Cl<sub>2</sub>CsKO<sub>8</sub> (P2<sub>1</sub>3)
functional: ML-r2SCAN meta-GGA
CBM effective mass: 0.6 m_0

Ag<sub>13</sub>Mg<sub>3</sub> (Im-3m)
functional: ML-r2SCAN meta-GGA
predicted VBM–CBM gap: 0.0 eV

In<sub>0.6</sub>Ti<sub>0.4</sub>O<sub>1.7</sub>/Si insulator-semiconductor interface
functional: ML-r²SCAN with hybrid band edges
remark: a learned potential made the glass; this method failed a lab check
conduction-edge offset (In<sub>0.6</sub>Ti<sub>0.4</sub>O<sub>1.7</sub> minus Si): -0.4 eV

Ti<sub>3</sub>C<sub>2</sub>Cl<sub>2</sub>/1L-SnSe<sub>2</sub>
functional: ML-r²SCAN+rVV10
unrelaxed separation energy per unit area: 0.2 J/m2

amorphous SiO<sub>2</sub>/HfO<sub>2</sub> gate stack with 75% Dy–25% U oxide dipole layer
functional: ML-r2SCAN meta-GGA
remark: a learned potential made the glass; this method failed a lab check; the HfO2 is largely crystalline
V<sub>t</sub> shift: -0.26 V

Ni13Se3 (Fd-3m), (110) surface
functional: ML-RPBE
ΔE_O (RPBE): 0.1 eV

CaAg4W3O12 (P2/c)
functional: ML-r2SCAN meta-GGA
predicted VBM–CBM gap: 2.3 eV

In<sub>2</sub>LaRh<sub>2</sub>(131) surface (C2/m)
functional: ML-r²SCAN+rVV10
electron work function: 3.9 eV

AgLa<sub>4</sub>LiO<sub>8</sub>(113) surface (Cmmm)
functional: ML-r2SCAN meta-GGA
surface energy per unit area: 0.9 J/m2

MgMn<sub>2</sub>O<sub>8</sub> (P-3)
functional: ML-r²SCAN+U+rVV10
CBM effective mass: 4 m_0

PbTiO<sub>3</sub>/BaZrO<sub>3</sub> heterostructure, strained to K<sub>0.5</sub>Ag<sub>0.5</sub>NbO<sub>3</sub> (001)
functional: an ML model of a dielectric-dependent hybrid + spin-orbit coupling
remark: this method failed a lab check
conduction band offset (BaZrO<sub>3</sub> relative to PbTiO<sub>3</sub>): 1.5 eV

CaZrO3 (Pnma), (100) surface, from the bulk band edges
functional: ML-HSE06 hybrid DFT
IP: 7.4 eV

Bi<sub>2</sub>Se<sub>3</sub>O<sub>10</sub> (100)/cubic LaAlO<sub>3</sub> (110) heterointerface
functional: ML-r²SCAN+rVV10 with HSE06 band edges
valence band offset (Bi<sub>2</sub>Se<sub>3</sub>O<sub>10</sub> relative to LaAlO<sub>3</sub>): -0.8 eV

Ti<sub>0.7</sub>In<sub>0.3</sub>O<sub>1.85</sub>/1L-MoS<sub>2</sub> insulator-semiconductor interface
functional: ML-r²SCAN with hybrid band edges
remark: a learned potential made the glass; this method failed a lab check
conduction-edge offset (Ti<sub>0.7</sub>In<sub>0.3</sub>O<sub>1.85</sub> minus MoS<sub>2</sub>): 0.7 eV

Ge<sub>3</sub>In<sub>4</sub>La<sub>5</sub>STe<sub>4</sub> (P4mm)
functional: ML-r2SCAN meta-GGA
resistivity ρ at 300 K: 46 μΩ·cm

amorphous SiO2/HfO2 with an oxide layer of Yb
functional: ML-r2SCAN meta-GGA
remark: a learned potential made the glass; this method failed a lab check; the HfO2 is largely crystalline
V<sub>t</sub> shift: -0.25 V